Surrogate-model predictions

Task: estimate the estimated hybrid DFT (HSE06) result for a Sn_Al-V_Al pair in alpha-aluminum oxide.
Answer: association energy (neutral defects, positive means attraction) 5.61 eV

Task: estimate the ML-estimated hybrid DFT (HSE06) result for Cu on Si's site next to interstitial K in α-quartz SiO2 (space group P3221).
Answer: association energy ((Cu_Si-K_i)^2- from Cu_Si^3- + K_i^+, positive means attraction) 3.38 eV

Task: estimate the estimated hybrid DFT (HSE06) result for a Ta_Hf-C_i pair in HfZrO4 (HZO) (space group Pc) (an ordered alloy).
Answer: association energy ((Ta_Hf-C_i)^2- from Ta_Hf^0 + C_i^2-, positive means attraction) 0.76 eV

Q: What does ML-estimated hybrid DFT (HSE06) give for Ga on Zn's site next to Y on Zn's site in wurtzite ZnO (space group P63mc)?
A: The association energy ((Ga_Zn-Y_Zn)^2+ from Ga_Zn^+ + Y_Zn^+, positive means attraction) is -0.43 eV.

Task: estimate the ML-predicted hybrid DFT (HSE06) result for F on O's site next to La on Hf's site in monoclinic HfO2 (space group P21/c).
Answer: association energy ((F_O-La_Hf)^+ from F_O^+ + La_Hf^0, positive means attraction) 0.33 eV

Task: estimate the estimated hybrid DFT (HSE06) result for a V_N-Ga_i pair in hexagonal gallium nitride.
Answer: association energy ((V_N-Ga_i)^+ from V_N^0 + Ga_i^+, positive means attraction) 2.79 eV

Q: What does ML-hybrid DFT (HSE06) give for a B_C-Fe_i pair in 4H-silicon carbide?
A: The association energy (neutral defects, positive means attraction) is 2.6 eV.

Task: estimate the ML-predicted hybrid DFT (HSE06) result for a boron-for-silicon substitution next to a vanadium-for-silicon substitution in zinc-blende SiGe (an ordered alloy).
Answer: association energy ((B_Si-vanadium_Si)^2- from B_Si^- + vanadium_Si^-, positive means attraction) -0.26 eV

Task: estimate the estimated hybrid DFT (HSE06) result for an In_Zr-P_O pair in monoclinic zirconium dioxide.
Answer: association energy ((In_Zr-P_O)^4+ from In_Zr^- + P_O^5+, positive means attraction) 1.78 eV

Task: estimate the ML-estimated hybrid DFT (HSE06) result for a Ge_Si-Cl_i pair in diamond cubic silicon (space group Fd-3m).
Answer: association energy ((Ge_Si-Cl_i)^0 from Ge_Si^0 + Cl_i^0, positive means attraction) -0.05 eV

Task: estimate the ML-predicted hybrid DFT (HSE06) result for a V_Sc-K_i pair in bixbyite scandia.
Answer: association energy ((V_Sc-K_i)^2- from V_Sc^3- + K_i^+, positive means attraction) 2.41 eV

Q: What does ML-hybrid DFT (HSE06) give for a Si_Zn-V_O pair in InGaZnO4 (IGZO) (space group P2/m) (an ordered alloy)?
A: The association energy ((Si_Zn-V_O)^4+ from Si_Zn^2+ + V_O^2+, positive means attraction) is -1.07 eV.

Q: What does ML-hybrid DFT (HSE06) give for a W_Ge-Co_i pair in tetragonal germania?
A: The association energy ((W_Ge-Co_i)^+ from W_Ge^0 + Co_i^+, positive means attraction) is 0.54 eV.

Task: estimate the surrogate hybrid DFT (HSE06) result for Sb on Sr's site next to interstitial vanadium (V, which isn't a vacancy) in tetragonal SrTiO3 (space group I4/mcm).
Answer: association energy ((Sb_Sr-vanadium_i)^2+ from Sb_Sr^+ + vanadium_i^+, positive means attraction) 0.69 eV

Q: What does estimated hybrid DFT (HSE06) give for an Ag_Mg-B_Mg pair in rock-salt magnesium oxide?
A: The association energy ((Ag_Mg-B_Mg)^+ from Ag_Mg^0 + B_Mg^+, positive means attraction) is 0.65 eV.

Q: What does ML-estimated hybrid DFT (HSE06) give for a F_O-Co_i pair in hexagonal lanthana (space group P-3m1)?
A: The association energy (neutral defects, positive means attraction) is 0.64 eV.

Task: estimate the estimated hybrid DFT (HSE06) result for an As_O-Mo_Ga pair in monoclinic gallium(III) oxide.
Answer: association energy ((As_O-Mo_Ga)^3+ from As_O^+ + Mo_Ga^2+, positive means attraction) -0.13 eV

Task: estimate the ML-hybrid DFT (HSE06) result for Ba on Zr's site next to Zn on Si's site in ZrSiO4 (space group I41/amd).
Answer: association energy (Fermi energy at mid-gap, positive means attraction) -1.25 eV

Q: What does estimated hybrid DFT (HSE06) give for a pair made of substitutional Sb on the Y site and substitutional Mn on the Y site in cubic Y$_2$O$_3$ (space group Ia$\bar{3}$)?
A: The association energy ((Mn_Y-Sb_Y)^3- from Mn_Y^- + Sb_Y^2-, positive means attraction) is -0.02 eV.

Task: estimate the estimated hybrid DFT (HSE06) result for a Nb_Ge-Li_i pair in diamond-cubic germanium.
Answer: association energy ((Nb_Ge-Li_i)^0 from Nb_Ge^- + Li_i^+, positive means attraction) 0.6 eV

Task: estimate the ML-hybrid DFT (HSE06) result for a N_O-V_N pair in sinoite (disilicon dinitride oxide).
Answer: association energy (Fermi energy at the valence band edge, positive means attraction) 0.27 eV